Estimates for ideal, clean interfaces

rhombohedral B6P(10-11) on cubic Cs2GeF6(110) by surrogate r2SCAN+rVV10 -> W_sep 1 J m-2
Cmc21 Bi2GeO5(100) on Cmc21 Bi2SiO5(110) by surrogate r2SCAN+rVV10 -> W_sep 0.9 J m-2
Pm-3m YbHg(110) on P6/mmm SrPd5(0001) by surrogate r2SCAN+rVV10 -> W_sep 3.3 J m-2
CrSi2-type TaGe2(0001) on body-centered cubic K(111) by surrogate r2SCAN+rVV10 -> W_sep 1 J m-2